Task: estimate the ML-B3LYP result for Al7BN8 in P3m1.
Answer: formation energy per atom -1.4 eV atom⁻¹

Task: estimate the ML-DFT (r2SCAN) result for amorphous Fe61Co27In12 (remark: a learned potential made the glass; the modulus is about 15% above a fully relaxed glass's).
Answer: modulus of elasticity 125 GPa

Task: estimate the ML-DFT (r2SCAN) result for the Cd₈InCuO₁₀ (100) surface in P4₂/mmc.
Answer: work function φ 4.4 eV

Task: estimate the ML-DFT (r2SCAN) result for Mg₄MnB₁₀ in P6/mmm.
Answer: Drude plasma energy ħΩ_p 4.2 eV

Q: What does ML-DFT (r2SCAN) give for Al₂Sb in Pmma?
A: The predicted bandgap energy is 0.0 eV.

Task: estimate the ML-r²SCAN+rVV10 with HSE06 band edges result for the point defect In_{Al} in In₇AlAs₈ in P2₁3 (in the growth limit that most favours this defect) (remark: further charges may be stable).
Answer: formation energy ΔE_f with the Fermi level at the center of the bandgap -0.1 eV

Task: estimate the ML-hybrid DFT (HSE06) result for the point defect N_{S} in AgAuAl₂S₄ in I4̄2m (remark: further charges may be stable).
Answer: (−1/0) CTL above the VBM 0.5 eV

Task: estimate the ML-DFT (r2SCAN) result for Zr₂GaCa in Fm3̄m.
Answer: compression modulus 70 GPa

Q: What does ML-r²SCAN+U give for the CaCr₂O₇ (001) surface in P2₁?
A: The surface energy is 0.2 J/m2.

Q: What does ML-DFT (r2SCAN) give for InCu₂AgS₄ in I4̄2m?
A: The compression modulus is 74 GPa.

Q: What does ML-DFT (r2SCAN) give for LiRbGeF₆ in P1̄?
A: The compression modulus is 28 GPa.

Q: What does ML-DFT (r2SCAN) give for Ti₂FeAu in P4/mmm?
A: The Drude plasma energy ħΩ_p is 4.4 eV.